Neural-network predictions for real and hypothetical materials (not simulated directly)

Within ML-RPBE, a (01-12)-oriented CNbPTi surface (P-3m1) is found to have an E_ads of CO (RPBE) of -1.08 eV.

a (311)-oriented HfV4W surface (F-43m) was studied in ML-BEEF-vdW, on RPBE's structures, where its E_ads of CO (BEEF-vdW) equals -3.22 eV.